crystal & symmetry & method & logarithmic volume derivative of the magnetic moment \\
\hline
CrO$_{7}$RuY$_{2}$ & R3m & ML-r²SCAN+U & 0.41 \\
Ga3GeMoIr6Ru4 & Pmmm & ML-r2SCAN & 5.53 \\
Cr$_{8}$GaY$_{20}$Zn$_{3}$ & I4/mcm & ML-r2SCAN & 0.75 \\
TiAlGaFeN4 & Pmma & ML-r2SCAN & 0.51 \\
Cr$_{2}$Ge$_{2}$La & I4/mmm & ML-r2SCAN & 0.68 \\
Ru$_{3}$Si$_{3}$Y$_{2}$Zr & Amm2 & ML-r2SCAN & 2.87 \\
IrMg$_{2}$Ta & P6$_{3}$/mmc & ML-r2SCAN & 2.15 \\
GaIr$_{3}$Mn$_{2}$ & I$\bar{4}$3m & ML-r2SCAN & 0.69 \\
CoRhSi$_{2}$Sr & I$\bar{4}$m2 & ML-r2SCAN & 5.96 \\
AgO$_{4}$SnV & Pnma & ML-r²SCAN+U & 0.16 \\
CCo$_{2}$Ge$_{2}$Sr$_{2}$ & C2/m & ML-r2SCAN & 3.07 \\
La21Fe8B12Al7 & Fm-3m & ML-r2SCAN & 2.14 \\
Sn2FeMoO6 & #71 & ML-r²SCAN+U & 0.13 \\
Be$_{3}$FeMo$_{2}$ & P6$_{3}$/mmc & ML-r2SCAN & 1.63 \\
Co$_{2}$La$_{5}$Sn & I4/mcm & ML-r2SCAN & 1.92 \\
Cu$_{4}$Ni$_{3}$Se$_{6}$Tl & F$\bar{4}$3m & ML-r2SCAN & 2.99 \\
FeIn$_{2}$O$_{2}$S$_{2}$ & C2 & ML-r2SCAN & 0.06 \\
Sr2CuZn & P21/m & ML-r2SCAN & -0.07 \\
AgMoSi$_{2}$ & Cmcm & ML-r2SCAN & 3.30 \\
CuInNaPdZr & P2/m & ML-r2SCAN & 1.32 \\
Sr6CoNiW4O17 & Cc & ML-r²SCAN+U & 0.20 \\
NiO$_{6}$RuSr$_{2}$ & Fm$\bar{3}$m & ML-r²SCAN+U & 0.00 \\
F$_{8}$MoZn$_{2}$ & C2/m & ML-r²SCAN+U & 0.03 \\
MnRhCd2 & I4/mmm & ML-r2SCAN & 0.31 \\